These calculated values have been blurred a little, so none is exact

crystal; symmetry; case; method; remark; result
α-quartz SiO2; -; N(O)–Sn(Si); approximate HSE06; -; binding energy (positive if they attract) (N_O(+1) + Sn_Si(0) → N_O–Sn_Si(+1)) 0.23 eV
wurtzite AlN; -; Zr(Al)–Vac(N); approximate HSE06; "Zr_Al–v_N(+4) may not be converged; at or just beyond a band edge in HSE06"; transition level above valence band (+4/+3) 0.23 eV
monoclinic ZrO2; P21/c; C on O's site next to Mg on Zr's site; approximate HSE06; -; transition level above valence band (-2/-4) 3.81 eV
monoclinic HfO2; P2_1/c; H(i)–N(i); approximate HSE06; "the host may rearrange around H_i–N_i(-4); H_i–N_i(-4) may not be converged; H_i–N_i can rearrange into a lower defect; N_i(-3) can rearrange into a lower defect; the host may rearrange around N_i(-3); N_i can rearrange into a lower defect"; binding energy (positive if they attract) (H_i(-1) + N_i(-3) → H_i–N_i(-4)) -0.08 eV